Formula & Symmetry & Case & Theory & Remark & Result \\
\hline
Ca$_{5}$Ge$_{2}$As$_{2}$ & Cmce & - & ML-r2SCAN & - & plasma energy 1.62 eV \\
Ba$_{8}$Se$_{5}$S$_{2}$ & I4/mmm & migration of the S vacancy, ion charge: -2, path: the easiest & ML-HSE06 on a learned potential's paths & - & activation energy for migration 2.43 eV \\
Mg8V5O16 & P-1 & - & ML-r2SCAN+U & without LO-TO splitting & highest-frequency Γ mode without LO–TO splitting 671 cm⁻¹ \\
K on AlAs(001) & - & - & ML-r2SCAN & - & interface energy -0.05 J m⁻² \\
largely disordered Be$_{3}$W/a-ZrO$_{2}$ interface & - & - & ML-r2SCAN & a learned potential made the glass & work of separation with slabs frozen at the interface geometry 3.63 J m⁻² \\
Ge(110) contacted by VH$_{2}$ & - & - & ML-r2SCAN & - & interface energy 1.19 J m⁻² \\
Lu$_{2}$Si$_{2}$O$_{7}$ & Fd$\bar{3}$m & Zr-on-Lu substitution (ZrLu) & ML-r2SCAN with HSE06 band edges & further charges may be stable & (1−/0) thermodynamic transition level above the valence band edge 5.89 eV \\
Cs6SF4 & Cmcm & - & ML-r2SCAN+rVV10 & - & m$_{e}$* 0.53 m_e \\
La0.5Y0.5ScO3/KNbO3 on K0.5Ag0.5Ta0.75Sb0.25O3(001) & - & - & an ML model of a dielectric-dependent hybrid + spin-orbit coupling & this method failed a lab check & valence-band edge of La$_{0.5}$Y$_{0.5}$ScO$_{3}$ above that of KNbO$_{3}$ -0.11 eV \\
1L-phosphorene/Zn(0001) interface & - & - & ML-r2SCAN+rVV10 with HSE06 band edges & this method failed a lab check & electron Schottky barrier 0.35 eV \\
ThSn$_{2}$O$_{4}$ & I4/mmm & - & ML-r2SCAN+rVV10 & - & estimated bandgap energy 1.35 eV \\
film of Ti(0001) on ScPO$_{4}$(100) (zircon structure) & - & - & ML-r2SCAN+rVV10 with HSE06 band edges & - & electron Schottky barrier 1.77 eV \\
Li$_{15}$Ta$_{10}$C$_{6}$N$_{9}$ & Pmmm & (021) face & ML-r2SCAN & - & meta-GGA (r2SCAN) adsorption energy for *H -0.87 eV \\
Sr2PdSn6 & P-3m1 & (01-12) surface & ML-r2SCAN & - & E$_{surf}$ 0.47 J m⁻² \\
Rh & - & isolated Co impurity & ML-r2SCAN & - & solution energy relative to the elemental solute 0.16 eV \\
InAs0.375P0.625/Cd0.5Mg0.5S0.4375Se0.5625 on InP(001) & - & - & ML-HSE06 + spin-orbit coupling & this method failed a lab check & conduction-band edge of Cd$_{0.5}$Mg$_{0.5}$S$_{0.4375}$Se$_{0.5625}$ above that of InAs$_{0.375}$P$_{0.625}$ 0.40 eV \\